Machine-learning estimates, not calculations

When an YbIn (111)/Ta (110) stack is calculated with surrogate r2SCAN+rVV10, the interfacial work of separation is 2.74 J m-2. When Fd-3m YIr2(110) on R-3 BiI3(01-12) is calculated with surrogate r2SCAN+rVV10 (remark: this method failed a lab check: work of separation), the interfacial work of separation is 1.94 J m-2. We ran surrogate r2SCAN+rVV10 on a HoTl (110)/YCuO<sub>2</sub> (10-10) stack (remark: this method failed a lab check: work of separation) and found that its interfacial work of separation is 1.52 J m-2. We ran surrogate r2SCAN+rVV10 on Cmcm TiSi2(021) on P-4m2 Si3Ge(112) [diamond structure (110)] (remark: this method failed a lab check: work of separation) and found that its interfacial work of separation is 2.13 J m-2. We ran surrogate r2SCAN+rVV10 on Imma NiFe2O4(100) [spinel (110)] on Fm-3m ThO2(111) and found that its interfacial work of separation is 0.96 J m-2. We ran surrogate r2SCAN+rVV10 on a Cu<sub>3</sub>Ge (001)/Mo<sub>2</sub>N (001) stack and found that its interfacial work of separation is 2.73 J m-2. When a ScRh<sub>3</sub> (110)/CoGa (110) stack is calculated with surrogate r2SCAN+rVV10, the interfacial work of separation is 4.12 J m-2. We ran surrogate r2SCAN+rVV10 on Fm-3m AcH2(110) on C2/m Nb2Se(100) and found that its interfacial work of separation is 1.27 J m-2. We ran surrogate r2SCAN+rVV10 on a VIr<sub>3</sub> (110)/RbAgO (110) stack (remark: this method failed a lab check: work of separation) and found that its interfacial work of separation is 1.64 J m-2. When a Ca<sub>3</sub>Ti<sub>2</sub>O<sub>7</sub> (100)/InGaP<sub>2</sub> (001) [zincblende (100)] stack is calculated with surrogate r2SCAN+rVV10, the interfacial work of separation is 1.23 J m-2. We ran surrogate r2SCAN+rVV10 on a Na (111)/LiGa (111) stack and found that its interfacial work of separation is 0.7 J m-2. We ran surrogate r2SCAN+rVV10 on R-3m PtCoO2(0001) on Fd-3m Bi2Ru2O7(111) and found that its interfacial work of separation is 3.59 J m-2. When a ScPt<sub>3</sub> (111)/NiAl (110) stack is calculated with surrogate r2SCAN+rVV10, the interfacial work of separation is 3.78 J m-2. When a cubic TaN (100)/VB<sub>2</sub> (10-12) stack is calculated with surrogate r2SCAN+rVV10, the interfacial work of separation is 4.38 J m-2. We ran surrogate r2SCAN+rVV10 on a NiSb<sub>2</sub> (101)/RuO<sub>2</sub> (100) stack and found that its interfacial work of separation is 1.3 J m-2. We ran surrogate r2SCAN+rVV10 on Fd-3m ZrW2(110) on Fd-3m ZrMo2(110) and found that its interfacial work of separation is 6.77 J m-2. We ran surrogate r2SCAN+rVV10 on a LiTl (111)/PtCoO<sub>2</sub> (0001) stack and found that its interfacial work of separation is 3.84 J m-2. We ran surrogate r2SCAN+rVV10 on Fm-3m ErSb(100) on Pnnm Pd2B(010) and found that its interfacial work of separation is 1.89 J m-2. We ran surrogate r2SCAN+rVV10 on R-3m B6O(01-12) on Fm-3m Rb2S(110) and found that its interfacial work of separation is 1.01 J m-2. We ran surrogate r2SCAN+rVV10 on a NbSi<sub>2</sub> (0001)/Ta<sub>2</sub>C (01-11) stack and found that its interfacial work of separation is 3.88 J m-2. When a film of K (110) on KCl (110) is calculated with surrogate r2SCAN+rVV10 (remark: this method failed a lab check: a work of adhesion's change between two substrates), the interfacial work of separation is 0.32 J m-2. We ran surrogate r2SCAN+rVV10 on a ScNiSb (110)/Ba<sub>2</sub>TiO<sub>4</sub> (10-1) stack and found that its interfacial work of separation is 1.52 J m-2. When Fd-3m ScNi2(111) on Pnma BaCu2Se2(001) is calculated with surrogate r2SCAN+rVV10 (remark: this method failed a lab check: work of separation), the interfacial work of separation is 3.01 J m-2. When a LuPd (111)/Ni<sub>2</sub>In<sub>3</sub> (01-11) stack is calculated with surrogate r2SCAN+rVV10, the interfacial work of separation is 2.42 J m-2. When a CuAu (001)/TiB (001) stack is calculated with surrogate r2SCAN+rVV10, the interfacial work of separation is 4.11 J m-2. When a W<sub>5</sub>Si<sub>3</sub> (110)/GaSb (110) stack is calculated with surrogate r2SCAN+rVV10 (remark: this method failed a lab check: work of separation), the interfacial work of separation is 2.27 J m-2. We ran surrogate r2SCAN+rVV10 on a BP (110)/Mg<sub>2</sub>Si (110) stack and found that its interfacial work of separation is 1.62 J m-2. When a SnNb<sub>2</sub>O<sub>6</sub> (001)/LiNbO<sub>3</sub> (11-20) stack is calculated with surrogate r2SCAN+rVV10, the interfacial work of separation is 1.38 J m-2. When a Li (111)/FeAl<sub>3</sub>Si<sub>2</sub> (110) stack is calculated with surrogate r2SCAN+rVV10, the interfacial work of separation is 1.83 J m-2. When a Ni (100)/ZnSe<sub>2</sub> (110) stack is calculated with surrogate r2SCAN+rVV10 (remark: this method failed a lab check: work of separation), the interfacial work of separation is 2.52 J m-2. When a Zr<sub>3</sub>Te (100)/VRh<sub>3</sub> (100) stack is calculated with surrogate r2SCAN+rVV10, the interfacial work of separation is 3.73 J m-2. We ran surrogate r2SCAN+rVV10 on a Rb<sub>2</sub>PbCl<sub>6</sub> (111)/Pd<sub>3</sub>P<sub>2</sub>S<sub>8</sub> (0001) stack and found that its interfacial work of separation is 0.1 J m-2.